Estimated by a model fitted to DFT

At the ML-predicted HSE06 level, a Cr interstitial neighboring a vanadium interstitial in hafnium dioxide (space group Pca2<sub>1</sub>) (remark: shallow levels aren't counted) shows a double donor level (2+/+) below E<sub>c</sub> of 2.61 eV.